Surrogate-model predictions

- cubic BAs [F-43m], nearest-neighbor V_B–Ga_B pair: estimated DFT-HSE06 (remark: shallow levels aren't counted) charge-state transition level (−2/−3) referenced to the VBM 1.66 eV
- Si, nearest-neighbor Be_i–O_Si pair: estimated DFT-HSE06 (remark: shallow levels aren't counted) charge-state transition level (+1/0) referenced to the VBM 0.63 eV
- AlN, nearest-neighbor Zr_Al–P_Al pair: surrogate DFT-HSE06 (remark: shallow levels aren't counted) charge-state transition level (−2/−3) referenced to the VBM 5.29 eV
- 4H-SiC [P63mc], nearest-neighbor V_Si–Fe_Si pair: ML-predicted DFT-HSE06 (remark: shallow levels aren't counted) charge-state transition level (−2/−3) referenced to the VBM 2.7 eV
- HfO2 [Pca21], Lu on Hf's site next to N on O's site: ML-DFT-HSE06 (remark: shallow levels aren't counted) charge-state transition level (0/−1) referenced to the VBM 2.15 eV
- β-Si3N4, nearest-neighbor O_N–K_Si pair: ML-DFT-HSE06 (remark: shallow levels aren't counted) charge-state transition level (0/−1) referenced to the VBM 1.77 eV
- theta-Al2O3, nearest-neighbor F_O–C_O pair: surrogate DFT-HSE06 (remark: shallow levels aren't counted) charge-state transition level (0/−1) referenced to the VBM 4.09 eV
- cubic Y2O3, nearest-neighbor F_i–B_Y pair: ML-estimated DFT-HSE06 (remark: shallow levels aren't counted) charge-state transition level (0/−1) referenced to the VBM 1.61 eV
- Si2N2O [Cmc21], nearest-neighbor H_i–C_Si pair: estimated DFT-HSE06 (remark: shallow levels aren't counted) charge-state transition level (+1/−1) referenced to the VBM 3.51 eV
- hexagonal La2O3, nearest-neighbor N_i–Zn_La pair: surrogate DFT-HSE06 (remark: shallow levels aren't counted) charge-state transition level (+2/+1) referenced to the VBM 1.75 eV
- wurtzite BeO, nearest-neighbor N_O–F_O pair: ML-estimated DFT-HSE06 (remark: shallow levels aren't counted) charge-state transition level (+1/0) referenced to the VBM 1.97 eV
- MgO [Fm-3m], interstitial Fe next to interstitial Na: ML-DFT-HSE06 (remark: shallow levels aren't counted) charge-state transition level (+4/+3) referenced to the VBM 0.96 eV
- baddeleyite (ZrO2), nearest-neighbor O_i–F_O pair: ML-DFT-HSE06 (remark: shallow levels aren't counted) charge-state transition level (+2/+1) referenced to the VBM 0.73 eV
- beta-Ga2O3, nearest-neighbor Na_i–V_Ga pair: surrogate DFT-HSE06 (remark: shallow levels aren't counted) charge-state transition level (0/−1) referenced to the VBM 1.38 eV
- cubic In2O3, nearest-neighbor Cu_i–P_O pair: surrogate DFT-HSE06 (remark: shallow levels aren't counted) charge-state transition level (+1/0) referenced to the VBM 1.79 eV
- fluorite CeO2, nearest-neighbor Ti_Ce–Ta_Ce pair: ML-estimated DFT-HSE06 (remark: shallow levels aren't counted) charge-state transition level (0/−1) referenced to the VBM 3.31 eV
- ordered Hf0.5Zr0.5O2 [Pc], nearest-neighbor Fe_i–Be_Zr pair, an ordered alloy: ML-estimated DFT-HSE06 (remark: shallow levels aren't counted) charge-state transition level (−3/−4) referenced to the VBM 5.56 eV
- GaP, nearest-neighbor Zn_Ga–Ag_Ga pair: estimated DFT-HSE06 (remark: shallow levels aren't counted) charge-state transition level (−2/−3) referenced to the VBM 1.31 eV
- wurtzite GaN [P63mc], vacancy of Ga next to a vacancy of Ga: ML-estimated DFT-HSE06 (remark: shallow levels aren't counted) charge-state transition level (−1/−2) referenced to the VBM 1.7 eV
- cubic diamond (C), nearest-neighbor H_i–F_i pair: ML-estimated DFT-HSE06 (remark: shallow levels aren't counted) charge-state transition level (0/−1) referenced to the VBM 3.65 eV
- zinc-blende InP [F-43m], interstitial Fe next to interstitial Mn: ML-predicted DFT-HSE06 (remark: shallow levels aren't counted) charge-state transition level (+3/+2) referenced to the VBM 0.18 eV
- zinc-blende GaAs [F-43m], Ca on Ga's site next to Re on Ga's site: ML-DFT-HSE06 (remark: shallow levels aren't counted) charge-state transition level (0/−1) referenced to the VBM 0.92 eV
- hexagonal BN, nearest-neighbor Ni_i–Ge_B pair: ML-predicted DFT-HSE06 (remark: shallow levels aren't counted) charge-state transition level (+1/0) referenced to the VBM 2.85 eV
- tetragonal SrTiO3, nearest-neighbor Zn_Ti–Ga_O pair: ML-DFT-HSE06 (remark: shallow levels aren't counted) charge-state transition level (−2/−3) referenced to the VBM 2.72 eV
- rutile SnO2 [P42/mnm], nearest-neighbor Nb_Sn–C_O pair: ML-DFT-HSE06 (remark: shallow levels aren't counted) charge-state transition level (+7/+5) referenced to the VBM 0.9 eV
- InGaZnO4 [P2/m], nearest-neighbor O_i–Mg_Zn pair, an ordered alloy: ML-estimated DFT-HSE06 (remark: shallow levels aren't counted) charge-state transition level (+1/0) referenced to the VBM 0.68 eV
- cubic Sc2O3 [Ia-3], nearest-neighbor W_Sc–Mg_Sc pair: estimated DFT-HSE06 (remark: shallow levels aren't counted) charge-state transition level (0/−1) referenced to the VBM 4.94 eV
- rhombohedral perovskite LaAlO3, nearest-neighbor Ca_La–Be_Al pair: surrogate DFT-HSE06 (remark: shallow levels aren't counted) charge-state transition level (−1/−2) referenced to the VBM 0.92 eV